These calculated values have been blurred a little, so none is exact

hexagonal La2O3, interstitially diffusing Pd with charge +2
functional: approximate r2SCAN
migration barrier (within the (0 0 1) plane): 1.7 eV

cubic BAs (F-43m), nearest-neighbor pair of a H atom at an interstitial site and a H interstitial
functional: approximate HSE06
complex binding energy, H_i(0) + H_i(0) → H_i–H_i(0): 2.45 eV

Ge1 O2 (P3121), interstitial vanadium diffusion, α-quartz, charge state +2, unpaired electrons: 3
functional: approximate r2SCAN
migration barrier (along [0 0 1]): 0.57 eV

CdTe (F-43m), H in interstitial configuration in charge state -1, zinc-blende
functional: approximate r2SCAN
migration barrier (in all three dimensions): 0.6 eV